Neural-network predictions.

At the ML-r²SCAN with HSE06 band edges level, an antimony-for-germanium substitution (Sb_Ge) in olivine-type Ca₂GeO₄ (remark: further charges may be stable) shows a (+1/0) defect level above the top of the valence band of 3.50 eV.
At the ML-r²SCAN+rVV10 level, P3121 Te(10-10) on P-421c Pd4S(001) (remark: this method failed a lab check) shows an interface separation energy of 2.30 J/m^2.
According to ML-r²SCAN+rVV10, CdSn₄Te₅ (cadmium tin telluride) [Immm] has a predicted band gap of 0.00 eV.
At the ML-hybrid DFT (HSE06) level, melt-quenched amorphous (La₂O₃)₀.₄₀₈(SrO)₀.₃₁(SiO₂)₀.₂₈₂ (remark: a learned potential made the glass) shows a predicted gap with tail states of 4.93 eV.
According to ML-DFT (r2SCAN), a neutral Ag vacancy in AgBa2AlSe4 [I-42m] (Ag-rich) has a formation energy of 0.77 eV.
At the ML-r²SCAN+rVV10 level, the (101̄0) surface plane of Zn₃ZrS₅ (zinc zirconium sulfide) [P6₃/mmc] shows a surface energy γ of 0.49 J/m^2.
According to ML-DFT (r2SCAN), Ca₃Pu₂In₆Ag₄ intermetallic [P3m1] has a predicted band gap of 0.00 eV.
At the ML-DFT (PBEsol) level, BeSb₂O₆ [P4₂/mnm] shows a formation enthalpy of -1.72 eV atom⁻¹.